Machine-learning estimates, not calculations

crystal, theory, remark, work of separation [J/m²]
Pm-3m RbAu(110) on P-1 Nb2Se9(001), surrogate r2SCAN+rVV10, -, 0.74
P63/mmc Ru(10-11) on R-3 ZnSnF6(11-20), surrogate r2SCAN+rVV10, this method failed a lab check: work of separation, 1.12
Ni2B (110) (I4/mcm) deposited on InI (010) (Cmcm), surrogate r2SCAN+rVV10, this method failed a lab check: work of separation, 1.7
RbSmO2 (10-14) (R-3m) deposited on Sc2S3 (001) (Fddd), surrogate r2SCAN+rVV10, -, 0.89
In (001) (I4/mmm) deposited on RbHoSe2 (10-11) (R-3m), surrogate r2SCAN+rVV10, this method failed a lab check: work of separation, 0.5
ZrPtGe (001) (Pnma) deposited on CeO2 (111) (Fm-3m), surrogate r2SCAN+rVV10, this method failed a lab check: work of separation, 2.15
Cu (100) (Fm-3m) deposited on Ba4As2O (001) (I4/mmm), surrogate r2SCAN+rVV10, this method failed a lab check: work of separation, 1.17
Os (10-10) (P63/mmc) deposited on SrZnO2 (001) (Pnma), surrogate r2SCAN+rVV10, this method failed a lab check: work of separation, 1.99
Fm-3m Ca(111) on Fm-3m HfC(100), surrogate r2SCAN+rVV10, -, 1.67
Li(110) on Li3PO4(010) (lithiophosphate structure), surrogate r2SCAN+rVV10, this method failed a lab check: a work of adhesion's change between two substrates, 0.67
Co (0001)/TaN-terminated ε-TaN-structured TaN (11−21), surrogate r2SCAN+rVV10, "this method has passed no lab check, and failed one on pairs that react", 3.49
ScPt3 (111) (Pm-3m) deposited on ZrRh3 (110) (Pm-3m), surrogate r2SCAN+rVV10, -, 3.74
AgInS2 (110) (I-42d) deposited on BeTe (110) (F-43m), surrogate r2SCAN+rVV10, -, 1.27
NbSe2 (0001) (P63/mmc) deposited on YbSi2 (11-20) (P6/mmm), surrogate r2SCAN+rVV10, -, 0.94
MnPt (001) (P4/mmm) deposited on Ir3Ge7 (100) (Im-3m), surrogate r2SCAN+rVV10, -, 3.05
W (100) (Im-3m) deposited on Na2Se (111) (Fm-3m), surrogate r2SCAN+rVV10, this method failed a lab check: work of separation, 0.76
Co (100) (Fm-3m) deposited on Rh (110) (Fm-3m), surrogate r2SCAN+rVV10, -, 4.16
Nb4O5 (100) (P42/nmc) deposited on Ru5Si3 (010) (Pbam), surrogate r2SCAN+rVV10, -, 3.79
P213 RuSi(100) on P21/c NdPO4(010), surrogate r2SCAN+rVV10, -, 0.72
NiB (111) (Cmcm) deposited on TaN (10-10) (P-6m2), surrogate r2SCAN+rVV10, -, 2.06
Pnnm NiSb2(110) on P4/nmm AgLaOS(102), surrogate r2SCAN+rVV10, this method failed a lab check: work of separation, 1.12
I41/amd In2S3(001) on R-3m KLaO2(10-14), surrogate r2SCAN+rVV10, -, 0.93
Hf3Ge2 (100) (P4/mbm) deposited on BeTe (100) (F-43m), surrogate r2SCAN+rVV10, this method failed a lab check: work of separation, 1.93
Fm-3m Co(100) on P42/mnm RuIn3(001), surrogate r2SCAN+rVV10, this method failed a lab check: work of separation, 2.56